Values estimated by a neural network for possibly hypothetical materials (not calculations):

ML-r2SCAN meta-GGA predicts that TiTaSbO6 in C2 has a bulk modulus of 110 GPa.
ML-r2SCAN meta-GGA predicts that FeCo3Be4 in Im-3m, No. 229 has a bulk modulus of 180 GPa.